Estimated by a model fitted to DFT

compound & symmetry & system & functional & result \\
\hline
bixbyite In2O3 & - & migration of the Sb_In–V_In pair, triply negative & ML-hybrid DFT (HSE06) & migration barrier 2.49 eV \\
Si & - & Fe_i–Fe_i center & ML-hybrid DFT (HSE06) & binding energy (positive if they attract) (Fermi level at the conduction band's bottom) 0.35 eV \\
wurtzite AlN & P63mc & Y on Al's site next to interstitial Fe & estimated hybrid DFT (HSE06) & binding energy (positive if they attract) (Y_Al(0) + Fe_i(0) → Y_Al–Fe_i(0)) 0.39 eV \\
α-quartz SiO2 & - & S_O–Ca_Si center & ML-predicted hybrid DFT (HSE06) & binding energy (positive if they attract) (Ca_Si(0) + S_O(0) → Ca_Si–S_O(0)) 3.74 eV \\